Estimated by a model fitted to DFT

formula & theory & remark & result \\
\hline
Nb$_{3}$Sn(100)/LaBO$_{3}$(100) junction & ML-predicted r2SCAN+rVV10 & this method failed a lab check: work of separation & work of separation per unit area 1.5 J/m2 \\
CdP$_{2}$(100)/ScAl$_{3}$N$_{4}$(010) [wurtzite (11-20)] junction & ML-predicted r2SCAN+rVV10 & - & work of separation per unit area 1 J/m2 \\
NbRh$_{3}$(111)/TiSb$_{2}$(112) junction & ML-predicted r2SCAN+rVV10 & - & work of separation per unit area 3.3 J/m2 \\
Fm-3m Pd(100) on I-42d CuInSe2(103) & ML-predicted r2SCAN+rVV10 & this method failed a lab check: work of separation & work of separation per unit area 2.4 J/m2 \\
CoAl(110)–N-terminated δ-MoN-type MoN(11$\bar{2}$0) interface & ML-predicted r2SCAN+rVV10 & this method has passed no lab check, and failed one on pairs that react & interface separation energy 2.2 J/m2 \\
NbB(010)/HfC(100) junction & ML-predicted r2SCAN+rVV10 & - & work of separation per unit area 5.6 J/m2 \\
Pr$_{2}$O$_{2}$S(0001)/Bi$_{2}$O$_{2}$Te(101) junction & ML-predicted r2SCAN+rVV10 & - & work of separation per unit area 0.6 J/m2 \\
Pb(111)–SiO$_{2}$(111) (α-cristobalite type) interface & ML-predicted r2SCAN+rVV10 & this method failed a lab check: a work of adhesion's change between two substrates & interface separation energy 0.4 J/m2 \\
Ti(0001)/MgNb$_{2}$O$_{6}$(010) junction & ML-predicted r2SCAN+rVV10 & this method failed a lab check: work of separation & work of separation per unit area 3.2 J/m2 \\
Ni$_{2}$Ge(100)/ThO$_{2}$(111) junction & ML-predicted r2SCAN+rVV10 & this method failed a lab check: work of separation & work of separation per unit area 1.3 J/m2 \\
Bi$_{2}$Te$_{3}$(0001)/Li$_{2}$Te(111) junction & ML-predicted r2SCAN+rVV10 & - & work of separation per unit area 0.4 J/m2 \\
P-6m2 LiPd(10-10) on I4/mmm Pt2Si(101) & ML-predicted r2SCAN+rVV10 & - & work of separation per unit area 2.9 J/m2 \\